Machine-learning estimates, not calculations

film of PrB<sub>6</sub> (111) on V<sub>2</sub>AlC (0001) by estimated r²SCAN+rVV10 => work per unit area to separate the interface into two free surfaces 4.1 J m-2
Im-3m Cr(100) on Pnma TiSi(110) by estimated r²SCAN+rVV10 => work per unit area to separate the interface into two free surfaces 3.1 J m-2